Q: What does ML-r²SCAN give for GaSm₂Te [#63]?
A: The formation energy is -1.23 eV atom⁻¹.

Q: What does ML-HSE06 + spin-orbit coupling give for Al0.5Ga0.5Sb/In0.5Al0.5As0.5Sb0.5 on MgTe(110) (remark: this method failed a lab check)?
A: The CBO (In₀.₅Al₀.₅As₀.₅Sb₀.₅ − Al₀.₅Ga₀.₅Sb) is -0.46 eV.

Q: What does ML-HSE06 give for NaZrV7Zn2O16 [P-1]?
A: The optical permittivity ε_opt is 4.89.

Q: What does ML-r²SCAN give for Ge₆Mn₆Pt₃V₄Zr₅ [#25]?
A: The bare plasma frequency ωpl is 1.75 eV.

Task: estimate the ML-HSE06 result for O₅SnSrZr [#160].
Answer: optical permittivity ε_opt 3.59

Task: estimate the ML-HSE06 result for the (0001) surface of AlIrSe3 [R-3] (from the bulk band edges).
Answer: valence band maximum below the vacuum level 5.73 eV

Q: What does ML-r²SCAN give for YGe on CdZnTe2(110)?
A: The areal energy density of the interface is -0.19 J/m^2.

Task: estimate the ML-r²SCAN result for the (100) surface of CsScAl4CTe2S4 [I-4m2].
Answer: valence band maximum below the vacuum level 5.31 eV

Q: What does ML-r²SCAN with HSE06's shift give for amorphous Ti40P33Ta27 oxide (remark: a learned potential made the glass; this method failed a lab check)?
A: The estimated Tauc optical gap is 4.29 eV.

Q: What does ML-r²SCAN give for the (010) surface of Mg3MnSe4 [Pmn21] (from the bulk band edges)?
A: The valence band maximum below the vacuum level is 6.38 eV.

Task: estimate the ML-HSE06 result for HfPdS₄ [#12].
Answer: optical permittivity ε_opt 10.8

Q: What does ML-r²SCAN give for the ZrRu₂/gallium arsenide (100) contact?
A: The areal energy density of the interface is 0.38 J/m^2.

Task: estimate the ML-HSE06 result for Al₄Cu₃PS₆ [#146].
Answer: optical permittivity ε_opt 5.74

Task: estimate the ML-r²SCAN result for the (2 0 1) surface of GaO₅P [#9].
Answer: surface energy 0.76 J/m^2

Q: What does ML-r²SCAN+rVV10 give for PbTaS [P213]?
A: The shear elastic modulus is 32.2 GPa.

Task: estimate the ML-r²SCAN result for B₄F₂O₁₀Sr₅ [#15] (at 300 K).
Answer: phonon thermal conductivity of the isotopically pure crystal 1.00 W/m·K